ML estimates for possibly hypothetical materials (not simulated directly):

Calculations on the point defect Mn_Ni in NiAs2O6 (space group P-31m) with ML-DD-RSH-CAM (remark: further charges may be stable) yield a trap level E_t − E_v (+/0) of 2.6 eV.
Calculations on the point defect F_O in CaO (space group P6_3mc) with ML-HSE (remark: further charges may be stable) yield a trap level E_t − E_v (+/0) of 4.7 eV.
With ML-r²SCAN with HSE06 band edges, we obtain for the point defect Ag_Cs in Cs2NaTlF6 (space group Fm-3m) (remark: further charges may be stable) a trap level E_t − E_v (+/0) of 1.8 eV.
With ML-HSE, we obtain for the point defect S_B in B2S3 (space group I4_1/amd) (remark: further charges may be stable) a trap level E_t − E_v (+/0) of 0.7 eV.
With ML-r²SCAN+rVV10 with HSE06 band edges, we obtain for the point defect Tm_Cd in CdSe (space group P6_3mc) (remark: further charges may be stable; 4f levels left out) a trap level E_t − E_v (+/0) of 1.6 eV.
Calculations on the point defect Zn_i in BaZnOSe (space group P3m1) with ML-DD-RSH-CAM (remark: further charges may be stable) yield a trap level E_t − E_v (+/0) of 3.1 eV.
With ML-HSE, we obtain for Al on B's site in BNH (space group Cmcm) (remark: further charges may be stable) a trap level E_t − E_v (+/0) of 0.7 eV.
With ML-r²SCAN with HSE06 band edges, we obtain for the point defect S_i in AgAlS2 (space group Pna2_1) (remark: further charges may be stable) a trap level E_t − E_v (+/0) of 0.7 eV.
Calculations on the point defect V_Nd in Nd2Si2O7 (space group P-1) with ML-HSE (remark: further charges may be stable; 4f levels left out) yield a trap level E_t − E_v (+/0) of 1.1 eV.
Calculations on the point defect H_i in NbFeSb half-Heusler with ML-r²SCAN with HSE06 band edges (remark: further charges may be stable) yield a trap level E_t − E_v (+/0) of 1.2 eV.
Calculations on the point defect N_O in Zn3ZrO5 (space group Cmcm) with ML-r²SCAN with HSE06 band edges (remark: further charges may be stable) yield a trap level E_t − E_v (+/0) of 0.7 eV.
Calculations on O vacancy in Ca2GaSbO6 (space group I4/m) with ML-r²SCAN with HSE06 band edges (remark: further charges may be stable) yield a trap level E_t − E_v (+/0) of 2.7 eV.
With ML-HSE, we obtain for the point defect V_Se in IrPSe (space group P2_1/c) (remark: further charges may be stable) a trap level E_t − E_v (+/0) of 0.7 eV.
With ML-DD-RSH-CAM, we obtain for the point defect Zn_Sn in Ag2SnGeS4 (space group Pmn2_1) (remark: further charges may be stable) a trap level E_t − E_v (+/0) of 0.3 eV.
With ML-HSE, we obtain for the point defect Zr_Bi in Bi2Al4O9 (space group Pbam) (remark: further charges may be stable) a trap level E_t − E_v (+/0) of 3.2 eV.
Calculations on the point defect Cu_Y in KYPo2 (space group R-3m) with ML-r²SCAN with HSE06 band edges (remark: further charges may be stable) yield a trap level E_t − E_v (+/0) of 0.0 eV.